K8CaPt6 (I-42m) was studied in ML-r2SCAN+rVV10, where its total solar absorptance of an opaque surface equals 64.1 %.